A fitted model's guesses for materials that may not exist (not first-principles results)

Within ML-HSE06, a Te interstitial in cubic SrTe (Fm-3m) (remark: further charges may be stable) is found to have an E(+1/0) - E_VBM of 0.26 eV.

P and Sn on each other's sites in ZrPSn2 (P4/nmm) (charge: 0) was studied in ML-r²SCAN, where its formation energy of a close antisite pair equals 0.93 eV.

triclinic CdBr2Cl3 (P-1) was studied in ML-r2SCAN+rVV10, where its effective mass (holes) equals 3.3 m_0.

Within ML-r²SCAN, triclinic MgSi3BIr3 (P-1) is found to have a ħω_p (r²SCAN) of 2.33 eV.

A dilute Mg solute in Rh (Fm-3m) was studied in ML-r²SCAN, where its impurity solution energy relative to its pure element equals -0.83 eV.

Within ML-HSE06+SOC, the interface of Si0.1875Ge0.8125 with Hg0.0625Zn0.9375Se on a (110) Ge substrate (remark: this method failed a lab check) is found to have a valence band offset Ev(Si0.1875Ge0.8125) − Ev(Hg0.0625Zn0.9375Se) of 1.31 eV.

the interface of β-In0.25Ga1.75O3 with β-Al1.25In0.25Ga0.5O3 on a (010) β-Al1.5In0.5O3 substrate was studied in an ML model of a dielectric-dependent hybrid+SOC (remark: this method failed a lab check), where its valence band offset Ev(β-In0.25Ga1.75O3) − Ev(β-Al1.25In0.25Ga0.5O3) equals 0.12 eV.

Sr7LaTi2Co2Pd17 (F-43m) was studied in ML-r2SCAN+rVV10, from the Fermi surface, where its average plasma frequency ωp equals 2.17 eV.

Within ML-r2SCAN+rVV10, amorphous (B0.64Al0.36)2O3 (remark: a learned potential made the glass) is found to have a Young's modulus (Y) of 60 GPa.

Within ML-r2SCAN+rVV10, bilayer Zr5As2Te4 (remark: this method failed a lab check) is found to have a work of separation of 0.382 J m-2.

monoclinic K3V8InO23 (C2) (at T = 300 K) was studied in ML-r²SCAN, where its monoisotopic lattice thermal conductivity equals 0.77 W m⁻¹ K⁻¹.

a Sc3Si5 contact to c-BN(001) was studied in ML-r2SCAN with HSE06 band edges (remark: this method failed a lab check), where its ΦBn equals 3.20 eV.

Within ML-r²SCAN, Ba3PO2N2H (P21/c) is found to have a predicted E_gap of 3.08 eV.

trigonal Ti3TaAl2 (P-3m1) was studied in ML-r²SCAN, where its unscreened plasma frequency equals 2.66 eV.

a film of tetragonal AlInAs2(100) [zincblende (110)] on trigonal Nd2O2Se(01-11) was studied in ML-r2SCAN+rVV10 with HSE06 band edges (remark: 4f levels left out), where its valence band offset Ev(AlInAs2) − Ev(Nd2O2Se) equals 1.01 eV.

Within ML-r2SCAN+rVV10 with HSE06 band edges, P6/mmm LaZn5(10-10) on I41/a SrMoO4(001) (remark: this method failed a lab check) is found to have a ΦBn of 0.47 eV.

Within ML-r²SCAN, amorphous silicon-arsenic-tellurium-selenium (22 at.% Si, 8 at.% As, 28 at.% Te and 42 at.% Se) (remark: a learned potential made the glass) is found to have a low-frequency dielectric constant of 9.3.

the interface between Ni(001) and N-terminated Ta2N(11−21) was studied in ML-r2SCAN+rVV10 (remark: this method failed a lab check), where its work of separation equals 3.36 J m-2.

Within ML-GW (G0W0 from HSE06), triclinic Cu2HgGeTe3As (P-1) is found to have a predicted E_gap of 0.50 eV.

amorphous germanium-silicon-sulfur (44 at.% Ge, 21 at.% Si and 35 at.% S) was studied in ML-r2SCAN with HSE06's shift (remark: a learned potential made the glass; this method failed a lab check), where its predicted Eg (Tauc) equals 0.94 eV.

orthorhombic BaCu2Ge2O7 (Pnma) was studied in ML-r²SCAN, where its G-modulus equals 37.3 GPa.

Within ML-r²SCAN, cubic GeV4Te8 (F-43m) is found to have a direction-averaged coefficient of linear thermal expansion (CLTE) at 300 K of 13.2 ×10⁻⁶ K⁻¹.

orthorhombic Li2Ti9Mn9ZnO38 (Cmm2) was studied in ML-r²SCAN, where its electronic contribution to the dielectric constant from r2SCAN equals 6.81.

rhombohedral Ta8Cu3SbS9 (11-20) (R3m) was studied in ML-r²SCAN, where its surface formation energy equals 0.95 J m-2.